Machine-learning estimates, not calculations

ML-predicted r2SCAN+rVV10 gives Pbcn W2C(101) on Fm-3m Au(111) a work of separation of 3.47 J/m².
ML-predicted r2SCAN+rVV10 predicts that a PdTe(10-10)/V2Se9(110) stack (remark: this method failed a lab check: work of separation) has a work of separation of 0.4 J/m².
ML-predicted r2SCAN+rVV10 gives a Ba3V2O8(0001)/ZnTiO3(0001) stack a work of separation of 1.17 J/m².
ML-predicted r2SCAN+rVV10 gives a TbZn(110)/body-centered cubic W(110) stack a work of separation of 3.61 J/m².
ML-predicted r2SCAN+rVV10 predicts that an YMg(100)/Sc2Se3(001) stack (remark: this method failed a lab check: work of separation) has a work of separation of 1.72 J/m².
ML-predicted r2SCAN+rVV10 gives a Pd3Sn(100)/CuAl(10-1) stack a work of separation of 4 J/m².
ML-predicted r2SCAN+rVV10 gives a ScB2(10-11)/Cr(100) stack a work of separation of 3.52 J/m².
ML-predicted r2SCAN+rVV10 gives a SrTl(100)/InN(10-10) stack (remark: this method failed a lab check: work of separation) a work of separation of 1.75 J/m².